Estimates for ideal, clean interfaces

formula  theory  remark  work of separation [J/m²]
BeSe (100) with a Lu2Ti2O7 (100) overlayer  ML-predicted r2SCAN+rVV10  -  1.21
Sr (111)/InTaO4 (−111) stack  ML-predicted r2SCAN+rVV10  this method failed a lab check: a work of adhesion's change between two substrates  2.58
Cs2P3 (001) with a HfN (100) overlayer  ML-predicted r2SCAN+rVV10  this method failed a lab check: work of separation  0.27
I-42d CdGeAs2(101) on I-42m Cu2CdSiTe4(001)  ML-predicted r2SCAN+rVV10  -  0.52
perovskite CaSnO3 (001) with a NaTmS2 (10-14) overlayer  ML-predicted r2SCAN+rVV10  -  0.94
Rb2HgO2 (001) with a tetragonal BaTiO3 (110) overlayer  ML-predicted r2SCAN+rVV10  -  0.31
KO (111) with a Sc2O2S (0001) overlayer  ML-predicted r2SCAN+rVV10  -  0.36
MoB (001) with a Hf (10-11) overlayer  ML-predicted r2SCAN+rVV10  -  4.77